Estimated by a model fitted to DFT

4H-silicon carbide, complex of a substitutional Bi impurity at the C site and a substitutional Cl impurity at the C site (Bi_C–Cl_C) by ML-predicted HSE -> pairing energy for Bi_C[+1] + Cl_C[+3] -> (Bi_C–Cl_C)[+4] (isolated defects minus complex) -1.03 eV